Estimated by a model fitted to DFT

[ML-predicted HSE06] diamond-cubic Ge [Fd-3m], substitutional S on the Ge sublattice next to an O atom at an interstitial site (remark: shallow levels aren't counted): +1/0 level, VBM-referenced = 0.3 eV
[ML-predicted HSE06] bulk hexagonal BN, F on N's site next to S on N's site (remark: shallow levels aren't counted): energy of the +1/0 transition above the valence band top = 4.12 eV
[ML-HSE06] monoclinic HfO2 [P21/c], nearest-neighbour pair of the In-on-Hf substitution and Hf at a site normally held by O (remark: shallow levels aren't counted): ε(+3/+1) referenced to the valence band edge = 3.38 eV
[ML-HSE06] rutile SnO2 [P42/mnm], extra Cr atom between lattice sites adjacent to substitutional La on the Sn site (remark: shallow levels aren't counted): +3/+2 level relative to the VBM = 0.03 eV
[ML-predicted HSE06] zinc-blende GaSb, Nb on Ga's site next to Sb on Ga's site (remark: shallow levels aren't counted): E(+2/+1) − E_VBM = 0.36 eV
[estimated HSE06] α-BeO, potassium at a beryllium site paired with silicon on the beryllium site (remark: shallow levels aren't counted): -1/-3 level, VBM-referenced = 8.81 eV
[ML-HSE06] wurtzite AlN, nearest-neighbor pair of Si in place of one Al atom and substitutional As on the N sublattice (remark: shallow levels aren't counted): E(+1/-1) − E_VBM = 5.07 eV
[estimated HSE06] 4H-SiC, substitutional gallium impurity at the silicon site neighboring a substitutional vanadium impurity at the silicon site (remark: shallow levels aren't counted): E(0/-) - E_VBM = 1.57 eV